These calculated values have been blurred a little, so none is exact

approximate HSE06 predicts that the Au_Si-Ge_Si pair in diamond cubic Si (space group Fd-3m) has a charge-conserving binding energy for Au_Si(0) + Ge_Si(0) → Au_Si–Ge_Si(0) of 0.39 eV. approximate HSE06 predicts that substitutional Lu on the Hf site immediately neighbouring Sn at a site normally held by Hf in monoclinic HfO2 (space group P21/c) has a binding energy (positive if they attract) (between neutral defects) of 0.46 eV. approximate HSE06 predicts that the As-on-N substitution adjacent to a vacant Ga site in wurtzite GaN (remark: As_N–v_Ga(0) can rearrange into a lower defect; As_N–v_Ga can rearrange into a lower defect) has a binding energy for As_N(0) + v_Ga(0) → As_N–v_Ga(0) of 3.71 eV. approximate HSE06 gives a single Zn atom replacing Ga and a single Ga vacancy side by side in InGaZnO4 (space group P2/m) (an ordered alloy) (remark: the host may rearrange around Zn_Ga–v_Ga(-1); the host may rearrange around v_Ga(0); v_Ga can rearrange into a lower defect) a complex binding energy, Zn_Ga(-1) + v_Ga(0) → Zn_Ga–v_Ga(-1) of 0.04 eV. approximate HSE06 gives the Zn_Al-V_O pair in α-Al2O3 (space group R-3c) a binding energy for all-neutral constituents of 3.91 eV. approximate HSE06 gives a nearest-neighbor pair of a Sc_Mg substitution and aluminum replacing a magnesium atom in MgO (space group Fm-3m) a binding energy (positive if they attract) (Fermi level at the valence band's top) of -0.69 eV. approximate HSE06 gives substitutional Si on the Ga sublattice paired with a H_i interstitial in β-Ga2O3 a binding energy (positive if they attract) (Si_Ga(+1) + H_i(+1) → Si_Ga–H_i(+2)) of -0.54 eV. approximate HSE06 gives the C_Si-O_i complex in 4H-SiC (remark: C_Si–O_i can rearrange into a lower defect) a pair binding energy for a Fermi level at the conduction band's bottom of -0.91 eV. approximate HSE06 predicts that In in place of one Zn atom next to N on the O site in wurtzite ZnO has a fixed-charge binding energy (q = +1) of -0.12 eV. approximate HSE06 gives a H_i interstitial beside a vacancy on the indium site in bixbyite In2O3 a binding energy for E_F pinned at the conduction band's bottom of 2.38 eV. approximate HSE06 predicts that F on the O sublattice in the first coordination shell of substitutional Ti on the Zr site in monoclinic ZrO2 has an energy released by the reaction F_O(+1) + Ti_Zr(0) → F_O–Ti_Zr(+1) of 0.5 eV. approximate HSE06 gives tungsten replacing a hafnium atom beside magnesium at a hafnium site in HfZrO4 (space group Pc) (an ordered alloy) (remark: some electrons of Mg_Hf–W_Hf(-6) may be the host's own; Mg_Hf–W_Hf(-6) may not be converged; some electrons of W_Hf(-4) may be the host's own) a charge-conserving binding energy for Mg_Hf(-2) + W_Hf(-4) → Mg_Hf–W_Hf(-6) of -0.69 eV.